Within ML-r²SCAN+rVV10, amorphous As7Nb83S10 (remark: a learned potential made the glass) is found to have a ρ of 7.9 g cm⁻³.
Within ML-r²SCAN+rVV10, a-La2O3–Al2O3–HfO2–TiO2 (38 mol% La2O3, 27.3 mol% Al2O3, 21.5 mol% HfO2, 13.2 mol% TiO2) (remark: a learned potential made the glass) is found to have a ρ of 5.7 g cm⁻³.
Within ML-r²SCAN+rVV10, a-Si0.76Mg0.19Ba0.05O0.45N0.87 (remark: a learned potential made the glass) is found to have a ρ of 3.1 g cm⁻³.
a-La2O3–SiO2–Ta2O5 (30 mol% La2O3, 57.1 mol% SiO2, 12.9 mol% Ta2O5) was studied in ML-r²SCAN+rVV10 (remark: a learned potential made the glass), where its ρ equals 5.3 g cm⁻³.
Within ML-r²SCAN+rVV10, a-Al2O3–SrO–CaO (33.3 mol% Al2O3, 37.3 mol% SrO, 29.3 mol% CaO) (remark: a learned potential made the glass) is found to have a ρ of 3.4 g cm⁻³.
amorphous Ni66Zr21Al13 alloy (at.%) was studied in ML-r2SCAN (remark: a learned potential made the glass), where its ρ equals 7.7 g cm⁻³.
amorphous Al49Zr23Mg21Si7 oxide was studied in ML-r²SCAN+rVV10 (remark: a learned potential made the glass), where its ρ equals 3.7 g cm⁻³.
a-In2O3–GeO2–SiO2–Al2O3 (24.3 mol% In2O3, 35.1 mol% GeO2, 29.7 mol% SiO2, 10.8 mol% Al2O3) was studied in ML-r²SCAN+rVV10 (remark: a learned potential made the glass), where its ρ equals 4.6 g cm⁻³.
Within ML-r²SCAN+rVV10, amorphous Hf34La34Al21Ti11 oxide (remark: a learned potential made the glass) is found to have a ρ of 6.6 g cm⁻³.
Within ML-r²SCAN+rVV10, a-SnO2–In2O3–Al2O3–Ga2O3 (56.1 mol% SnO2, 20.1 mol% In2O3, 15.1 mol% Al2O3, 8.6 mol% Ga2O3) (remark: a learned potential made the glass) is found to have a ρ of 6.0 g cm⁻³.
Within ML-r²SCAN+rVV10, a-SiO2–P2O5–La2O3 (52.9 mol% SiO2, 25 mol% P2O5, 22.1 mol% La2O3) (remark: a learned potential made the glass) is found to have a ρ of 3.7 g cm⁻³.
Within ML-r2SCAN, amorphous Fe77Mn12B11 alloy (at.%) (remark: a learned potential made the glass) is found to have a ρ of 7.3 g cm⁻³.
Within ML-r²SCAN+rVV10, a-Zr36Ga19As25Se20 (at.%) (remark: a learned potential made the glass) is found to have a ρ of 5.9 g cm⁻³.
Within ML-r²SCAN+rVV10, a-La0.59Hf0.41O1.46N0.16 (remark: a learned potential made the glass) is found to have a ρ of 7.5 g cm⁻³.
a-Ta2O5–Bi2O3–SiO2 (54.9 mol% Ta2O5, 22.1 mol% Bi2O3, 23 mol% SiO2) was studied in ML-r²SCAN+rVV10 (remark: a learned potential made the glass), where its ρ equals 7.3 g cm⁻³.
amorphous Nb40Ti31La29 oxide was studied in ML-r²SCAN+rVV10 (remark: a learned potential made the glass), where its ρ equals 5.0 g cm⁻³.
a-Sn19Ge40Se41 (at.%) was studied in ML-r²SCAN+rVV10 (remark: a learned potential made the glass), where its ρ equals 5.2 g cm⁻³.
Within ML-r²SCAN+rVV10, a-Ge35As39Se26 (at.%) (remark: a learned potential made the glass) is found to have a ρ of 4.8 g cm⁻³.
a-SiO2–ZrO2–Y2O3–B2O3 (50.3 mol% SiO2, 32.7 mol% ZrO2, 9.4 mol% Y2O3, 7.6 mol% B2O3) was studied in ML-r²SCAN+rVV10 (remark: a learned potential made the glass), where its ρ equals 3.7 g cm⁻³.
a-GeO2–Al2O3–La2O3 (66.7 mol% GeO2, 31.3 mol% Al2O3, 2 mol% La2O3) was studied in ML-r²SCAN+rVV10 (remark: a learned potential made the glass), where its ρ equals 3.9 g cm⁻³.
a-Zn64Ge6N30 (at.%) was studied in ML-r2SCAN (remark: a learned potential made the glass), where its ρ equals 5.6 g cm⁻³.
a-PbO–GeO2–SnO2 (74 mol% PbO, 20 mol% GeO2, 6 mol% SnO2) was studied in ML-r²SCAN+rVV10 (remark: a learned potential made the glass), where its ρ equals 7.5 g cm⁻³.
Within ML-r2SCAN, amorphous Fe44Zr39B17 alloy (at.%) (remark: a learned potential made the glass) is found to have a ρ of 6.9 g cm⁻³.
Within ML-r²SCAN+rVV10, a-Al2O3-La2O3 (molar ratio 58:42) (remark: a learned potential made the glass) is found to have a ρ of 4.7 g cm⁻³.